Surrogate-model predictions for known or invented materials:

We ran ML-DFT (r2SCAN) on orthorhombic RhBSe$_3$ in No. 29 (at 300 K) and found that its lattice thermal conductivity without isotope scattering is 22 W m-1 K-1.
When Sc2Co3Ni in P63/mmc is calculated with ML-DFT (r2SCAN), the G-modulus is 56 GPa.
We ran ML-DFT (r2SCAN) on monoclinic Ga$_4$Y$_6$Se$_5$O$_{10}$ in No. 14 and found that its ε$_s$ is 17.
We ran ML-r2SCAN+rVV10 with HSE06 band edges on iron(110)/sodium chloride (110) and found that its n-type Schottky barrier is 2.2 eV.